# A fitted model's guesses for real and hypothetical materials (not first-principles results)

Q: What does ML-r2SCAN+rVV10 give for a-As-S-Ge (45 at.% S and 3 at.% Ge, balance As) (remark: a learned potential made the glass)?
A: The material density is 3.49 g/cm³.

Q: What does ML-DFT (r2SCAN) give for ScGaCS [P63mc]?
A: The average lattice thermal conductivity κ_L at 300 K without isotope scattering (Boltzmann transport equation, r2SCAN) is 18.0 W/m·K.

Q: What does ML-DFT (r2SCAN) give for crystalline AlHf/amorphous HfSiO4 (remark: a learned potential made the glass)?
A: The work of adhesion W_ad for rigid separation is 2.33 J m⁻².

Q: What does ML-DFT (r2SCAN) give for the Hf3RuPb2O12(1 1 -1) surface [C2, No. 5]?
A: The adsorption energy of NH3 calculated with the r²SCAN functional is -1.56 eV.

Q: What does ML-hybrid DFT (HSE06) give for Ca4ZrAlCu2S2O6 [Cm]?
A: The estimated band gap E_g is 1.14 eV.

Q: What does ML-r2SCAN+rVV10 with HSE06 band edges give for the Cmcm ScGe(010)/I4/mmm SnF4(001) interface (remark: this method failed a lab check)?
A: The Schottky barrier to the conduction band is -0.01 eV.

Q: What does ML-HSE06 + SOC give for the interface of Ga0.8125In0.1875As with AlP0.1875As0.8125 on GaAs(001) (remark: this method failed a lab check)?
A: The VBO (In0.1875Ga0.8125As − AlAs0.8125P0.1875) is 0.73 eV.

Q: What does ML-hybrid DFT (HSE06) give for Na2Ni3Br8 [R-3m]?
A: The estimated band gap E_g is 3.47 eV.

Q: What does ML-DFT (r2SCAN) give for the a-SiO2/a-HfO2 heterostructure with a ternary oxide interlayer of 50 cation% Dy and 50 cation% Y (remark: a learned potential made the glass; this method failed a lab check; the HfO2 is largely crystalline)?
A: The change in threshold voltage is -0.390 V.

Task: estimate the ML-r2SCAN+rVV10 result for Immm Nb3B4(011) on Pnnm RuAs2(001) (remark: this method failed a lab check).
Answer: work of interfacial separation 3.79 J m⁻²

Task: estimate the ML-r2SCAN+rVV10 result for amorphous titanium hafnium lutetium scandium oxide (Ti0.53Hf0.3Lu0.09Sc0.08O1.915) (remark: a learned potential made the glass).
Answer: Young modulus 131 GPa

Task: estimate the ML-DFT (r2SCAN) result for Li on InGaAs2(110).
Answer: specific interface energy γ_i -3.22 J m⁻²

Task: estimate the ML-DFT (r2SCAN) result for the SrAgSeF(0 0 1) surface [P4/nmm, No. 129].
Answer: ionization energy 5.26 eV

Task: estimate the ML-r2SCAN on a learned potential's paths result for In migration by the vacancy mechanism in La3InSn4 [Fmm2] (path: the easiest).
Answer: diffusion barrier 1.00 eV

Q: What does ML-HSE06 + SOC give for the interface of Ga0.9375In0.0625P with Mg0.875Hg0.125S on AlP(001) (remark: this method failed a lab check)?
A: The CBO (Hg0.125Mg0.875S − In0.0625Ga0.9375P) is -0.30 eV.

Q: What does ML-r2SCAN+U give for the CaFeInO4(0 1 0) surface [Cmcm, No. 63] (from the bulk band edges)?
A: The ionization energy is 7.53 eV.

Task: estimate the ML-DFT (r2SCAN) result for largely disordered TaY on amorphous Al2O3 with 4.5 O/nm² between them (remark: a learned potential made the glass).
Answer: work of adhesion W_ad for rigid separation 3.57 J m⁻²

Task: estimate the ML-r2SCAN+rVV10 result for Mg10Cd4SnSe16 [Imm2, No. 44].
Answer: ε(0) 8.1

Task: estimate the ML-DFT (r2SCAN) result for Ti4NiPd [P4/mmm].
Answer: plasma frequency ω_p 3.80 eV

Task: estimate the ML-r2SCAN+rVV10 result for a P4_2/mnm ZnF2(110)/P-6m2 InSe(0001) stack (remark: this method failed a lab check).
Answer: work of interfacial separation 0.26 J m⁻²

Q: What does ML-DFT (r2SCAN) give for Cu4SnP10 [R3m, No. 160]?
A: The average electron effective mass is 0.224 m_e.

Task: estimate the ML-DFT (r2SCAN) result for a-AlSiLaON (23.9 at.% Al, 15.3 at.% Si, 2.1 at.% La, 37 at.% O and 21.7 at.% N) (remark: a learned potential made the glass).
Answer: estimated electronic gap counting tail states 3.17 eV

Task: estimate the ML-r2SCAN+rVV10 result for amorphous Si45Hf44Sr11 oxide (remark: a learned potential made the glass).
Answer: formation energy per atom -3.34 eV per atom

Q: What does ML-DFT (r2SCAN) give for Ti5Rh [P4/mmm]?
A: The plasma frequency ω_p is 3.30 eV.